{"formula": "CoAl(110) in contact with B-type pentoxide-type Ta2O5(110)", "xc": "ML-r2SCAN+rVV10 with HSE06 band edges", "Schottky barrier to the conduction band [eV]": 1.48}
{"formula": "Pt(001) in contact with fluorite-type SrF2(110)", "xc": "ML-r2SCAN+rVV10 with HSE06 band edges", "Schottky barrier to the conduction band [eV]": 4.99}
{"formula": "BaRhRuO6", "sg": "P312", "case": "(0001) surface", "xc": "ML-r2SCAN", "work function φ [eV]": 3.02}
{"formula": "hexagonal Cr2AlC(0001)/hexagonal Ru(0001) junction", "xc": "ML-r2SCAN+rVV10", "remark": "this method failed a lab check", "work of interfacial separation [J m-2]": 5.94}
{"formula": "Bi3Zr gate on a-Al2O3, with 7 O/nm² at the interface", "xc": "ML-r2SCAN", "remark": "a learned potential made the glass", "rigid work of separation [J m-2]": 2.65}
{"formula": "Ti3NbP3", "sg": "Pm-3m", "case": "(111) surface", "xc": "ML-r2SCAN", "work function φ [eV]": 4.18}
{"formula": "Pt(001) in contact with Al-terminated 211 MAX-type Nb2AlC(0001)", "xc": "ML-r2SCAN+rVV10", "remark": "this method failed a lab check", "work of separation (WoS) [J m-2]": 5.37}
{"formula": "a-(Al2O3)0.65(HfO2)0.291(La2O3)0.06", "xc": "ML-r2SCAN with HSE06's shift", "remark": "a learned potential made the glass; this method failed a lab check", "estimated Eg (Tauc) [eV]": 6.09}
{"formula": "RbAgBrH", "sg": "Cmcm, #63", "xc": "ML-r2SCAN+rVV10", "hole effective mass [m_e]": 0.91}
{"formula": "β-Al0.5Ga1.5O3/β-Al0.25In0.25Ga1.5O3 on β-Al1.5Ga0.5O3(010)", "xc": "an ML model of a dielectric-dependent hybrid+SOC", "remark": "this method failed a lab check", "valence band step from β-Al0.25In0.25Ga1.5O3 to β-Al0.5Ga1.5O3 [eV]": 0.01}
{"formula": "GaP1−xSbx (x = 0.6875)/Al0.125Ga0.875As0.1875Sb0.8125 heterojunction, (001) orientation, at the in-plane lattice constant of GaSb", "xc": "ML-HSE06+SOC", "remark": "this method failed a lab check", "valence band step from Al0.125Ga0.875As0.1875Sb0.8125 to GaP0.3125Sb0.6875 [eV]": 0.04}
{"formula": "a-(SiO2)0.552(TiO2)0.299(B2O3)0.109(Al2O3)0.04", "xc": "ML-r2SCAN with HSE06's shift", "remark": "a learned potential made the glass; this method failed a lab check", "estimated Eg (Tauc) [eV]": 4.72}